# A fitted model's guesses for real and hypothetical materials

When amorphous Y₂O₃/Sc₂O₃-doped SiO₂ (10.7 mol% Y₂O₃ and 2.3 mol% Sc₂O₃) is calculated with an ML model of a learned potential, the density is 2.77 g/cm³.
When amorphous As36Si21Se43 is calculated with an ML model of a learned potential, the density is 3.60 g/cm³.
We ran an ML model of a learned potential on non-crystalline S0.56Ge0.26Ga0.09Se0.09 and found that its density is 3.00 g/cm³.
When non-crystalline Si0.48Al0.26Sr0.26O1.61 is calculated with an ML model of a learned potential, the density is 3.03 g/cm³.
When non-crystalline Si0.72Al0.21Sr0.07O1.82 is calculated with an ML model of a learned potential, the density is 2.45 g/cm³.
We ran an ML model of a learned potential on non-crystalline Y0.63Si0.32Ti0.05O1.69 and found that its density is 4.31 g/cm³.
When non-crystalline silicon aluminum yttrium oxynitride (Si0.39Al0.34Y0.27O1.43N0.177) is calculated with an ML model of a learned potential, the density is 3.43 g/cm³.
When non-crystalline silicon lanthanum oxynitride (Si0.93La0.07O1.381N0.389) is calculated with an ML model of a learned potential, the density is 2.76 g/cm³.
When non-crystalline Se0.53S0.23As0.19Sb0.05 is calculated with an ML model of a learned potential, the density is 3.87 g/cm³.
We ran an ML model of a learned potential on non-crystalline Ge0.4Sr0.39Al0.21O1.51 and found that its density is 3.87 g/cm³.
We ran an ML model of a learned potential on non-crystalline Si0.44Al0.31Ta0.25O1.97 and found that its density is 3.63 g/cm³.
We ran an ML model of a learned potential on non-crystalline silicon scandium yttrium oxynitride (Si0.46Sc0.44Y0.1O1.093N0.425) and found that its density is 3.47 g/cm³.